Values estimated by a neural network for real and hypothetical materials.

When Rh4Ta3 (space group R-3, #148) is calculated with ML-r²SCAN, the interband ε2 (0.75 eV) is 62.